Surrogate-model predictions for real and hypothetical materials.

Q: What does ML-r2SCAN+rVV10 give for bilayer Sr3Si2O5(OH)4 (remark: this method failed a lab check)?
A: The W_sep is 0.436 J m⁻².

Q: What does ML-r2SCAN+rVV10 give for TaSe2Cl2 (2L) (remark: this method failed a lab check)?
A: The W_sep is 0.234 J m⁻².

Q: What does ML-r2SCAN+rVV10 give for LuZr3 (2L) (remark: this method failed a lab check)?
A: The W_sep is 0.376 J m⁻².

Task: estimate the ML-r2SCAN+rVV10 result for CsHg5Cl11 (2L) (remark: this method failed a lab check).
Answer: W_sep 0.375 J m⁻²

Q: What does ML-r2SCAN+rVV10 give for PbI4O12 (2L) (remark: this method failed a lab check)?
A: The W_sep is 0.693 J m⁻².

Q: What does ML-r2SCAN+rVV10 give for LuOBr (2L) (remark: this method failed a lab check)?
A: The W_sep is 0.272 J m⁻².

Task: estimate the ML-r2SCAN+rVV10 result for LiOH (2L) (remark: this method failed a lab check).
Answer: W_sep 0.307 J m⁻²

Task: estimate the ML-r2SCAN+rVV10 result for Mn3Te4 (2L) (remark: this method failed a lab check).
Answer: W_sep 0.505 J m⁻²